According to ML-r2SCAN, PtFe5Cr3 (P2_1, monoclinic) has a predicted electronic band gap of 0.00 eV.
According to ML-r2SCAN+rVV10 with HSE06 band edges, R-3m As(0001) on Pmc21 InGaN2(110) [wurtzite (10-10)] (remark: this method failed a lab check) has a Schottky barrier height for electrons of -0.17 eV.